Properties predicted by machine learning for known or invented materials (not first-principles results).

compound  space group  functional  DD-r2SCANH minimum direct gap minus fundamental gap [eV]
ordered CdGe0.5Si0.5P2  I-4, tetragonal  ML-DD-r2SCANH with spin-orbit coupling  0.041